Surrogate-model predictions

compound; system; theory; defect-pair binding energy for I_O(+1) + H_i(-1) → I_O–H_i(0) [eV]
monoclinic HfO2; first-neighbour pair formed by one I atom in place of a host O atom and the H_i defect; ML-predicted HSE06; 0.69